Estimates from a network trained on simulations for possibly hypothetical materials.

With ML-DFT-r2SCAN, we obtain for crystalline Tc3MoC4 on HfO2, with 2 O/nm² at the interface (remark: a learned potential made the glass) an unrelaxed work of adhesion of 2.65 J/m².